Estimates, from a fitted model

Columns: ML-estimated formation enthalpy per atom [eV/atom]; ML-estimated bulk modulus [GPa]; ML-estimated highest phonon frequency [cm⁻¹]; ML-estimated Debye temperature θ_D [K]; ML-estimated thermal conductivity κ [W/mK]
Lu2TeO2: -3.15, 90, 510, 261, 4.02
Yb2Ge2S7: -1.25, 47, 434, 257, 1.69
AlNi2Au: -0.40, 180, 298, 352, 50
AlIO: -2.20, 29, 885, 240, 4.02
TmPt13: -0.20, 250, 210, 241, 35.0
NaH4F5: -1.97, 16, 2186, 305, 2.56
K2AgCeCl6: -2.14, 24, 263, 187, 0.65
TmNbS4: -1.55, 74, 415, 275, 1.76